Within ML-HSE06, ScGeO3 (I-4) is found to have a predicted band gap of 4.12 eV.

amorphous aluminum calcium oxide (Ca/(Al+Ca) = 0.06) was studied in ML-r2SCAN+rVV10 (remark: a learned potential made the glass), where its formation energy equals -3.24 eV/atom.